Task: estimate the ML-HSE06 result for NiV(PO<sub>4</sub>)<sub>2</sub> in R3.
Answer: predicted electronic band gap 2.44 eV

Q: What does ML-HSE06 give for Ba7Pd4O15 in Pc?
A: The predicted electronic band gap is 2.68 eV.

Q: What does ML-HSE06 give for Ba<sub>2</sub>PBr in R-3m?
A: The predicted electronic band gap is 1.87 eV.

Q: What does ML-G0W0 with spin-orbit coupling give for KBe<sub>4</sub>As<sub>3</sub> in P4/mmm?
A: The predicted electronic band gap is 1.51 eV.

Q: What does ML-HSE06 give for C<sub>5</sub>H<sub>3</sub>AgClFO<sub>3</sub>S in C2/c?
A: The predicted electronic band gap is 4.18 eV.

Q: What does ML-HSE06 give for Li<sub>3</sub>C<sub>2</sub>Br in Cm?
A: The predicted electronic band gap is 4.61 eV.

Task: estimate the ML-G0W0 with spin-orbit coupling result for Na<sub>3</sub>CuTa<sub>4</sub>O<sub>12</sub> in R3.
Answer: predicted electronic band gap 2.19 eV

Task: estimate the ML-HSE06 result for Zr<sub>2</sub>Pt<sub>2</sub>AlP in I-42d.
Answer: predicted electronic band gap 1.31 eV

Q: What does ML-HSE06 give for Fe<sub>7</sub>Ge<sub>9</sub>O<sub>24</sub> in R3?
A: The predicted electronic band gap is 2.00 eV.

Task: estimate the ML-HSE06 result for Sr<sub>6</sub>HoSc(LaO<sub>3</sub>)<sub>6</sub> in R-3 (remark: 4f levels left out).
Answer: predicted electronic band gap 5.31 eV

Q: What does ML-HSE06 give for C15H12CoN6O3 in P-1?
A: The predicted electronic band gap is 3.43 eV.

Task: estimate the ML-G0W0 with spin-orbit coupling result for Ca<sub>4</sub>Mg<sub>6</sub>Si<sub>5</sub>Sb<sub>10</sub>Te<sub>5</sub> in Pnma.
Answer: predicted electronic band gap 1.28 eV

Task: estimate the ML-HSE06 result for HfTiMg<sub>4</sub>O<sub>8</sub>N<sub>4</sub> in P2<sub>1</sub>.
Answer: predicted electronic band gap 3.70 eV

Q: What does ML-HSE06 give for MgPAu<sub>8</sub> in C222<sub>1</sub>?
A: The predicted electronic band gap is 0.00 eV.

Task: estimate the ML-HSE06 result for Be<sub>27</sub>PoS<sub>26</sub> in P3m1.
Answer: predicted electronic band gap 2.76 eV

Task: estimate the ML-HSE06 result for Ho<sub>2</sub>TcO<sub>5</sub> in I4/m (remark: 4f levels left out).
Answer: predicted electronic band gap 2.19 eV

Q: What does ML-HSE06 give for Er<sub>2</sub>O<sub>2</sub>S in P-3m1 (remark: 4f levels left out)?
A: The predicted electronic band gap is 4.17 eV.

Q: What does an ML model of an optimally tuned hybrid with spin-orbit coupling give for Ag2ZnSiO4 in I-4?
A: The predicted electronic band gap is 2.95 eV.

Q: What does ML-HSE06 give for BaSrPtAl in R3m?
A: The predicted electronic band gap is 0.00 eV.

Task: estimate the ML-HSE06 result for Sr<sub>2</sub>AlUO<sub>6</sub> in Cc.
Answer: predicted electronic band gap 3.94 eV

Task: estimate the ML-HSE06 result for TiSiVO6 in R-3c.
Answer: predicted electronic band gap 2.61 eV

Task: estimate the ML-HSE06 result for SnV<sub>2</sub>Br<sub>6</sub> in P-1.
Answer: predicted electronic band gap 2.79 eV

Task: estimate the ML-HSE06 result for Cs3Sr4Gd3SnF22 in R-3.
Answer: predicted electronic band gap 5.56 eV

Task: estimate the ML-HSE06 result for Mn<sub>2</sub>Tl<sub>3</sub>Hg<sub>2</sub>F<sub>13</sub> in P-3m1.
Answer: predicted electronic band gap 2.71 eV

Task: estimate the ML-HSE06 result for AgMgBe2GaTe5 in C2.
Answer: predicted electronic band gap 2.11 eV

Q: What does ML-HSE06 give for YbIn<sub>2</sub>S<sub>4</sub> in Cccm?
A: The predicted electronic band gap is 1.58 eV.

Task: estimate the ML-HSE06 result for Pt<sub>2</sub>GaSbSe<sub>2</sub> in P-43m.
Answer: predicted electronic band gap 0.13 eV

Q: What does ML-HSE06 give for Na<sub>3</sub>Y<sub>4</sub>AgTe<sub>4</sub>O<sub>4</sub> in Cm?
A: The predicted electronic band gap is 2.27 eV.

Q: What does ML-HSE06 give for Na<sub>2</sub>Ag<sub>3</sub>OsO<sub>6</sub> in C2/m?
A: The predicted electronic band gap is 0.18 eV.

Task: estimate the ML-GW (G0W0@HSE06) result for Bi<sub>2</sub>SbAs in P-4m2.
Answer: predicted electronic band gap 0.07 eV

Q: What does ML-DD-r2SCANH give for CoAlO<sub>3</sub> in Pna2<sub>1</sub>?
A: The predicted electronic band gap is 3.64 eV.

Task: estimate the ML-HSE06 result for CuAlCr<sub>4</sub>S<sub>8</sub> in F-43m.
Answer: predicted electronic band gap 2.04 eV